Properties predicted by machine learning

With ML-HSE, we obtain for the (0 1 1) facet of silver metasilicate in No. 19 (from the bulk band edges) an ionization potential (IP) of 5.97 eV.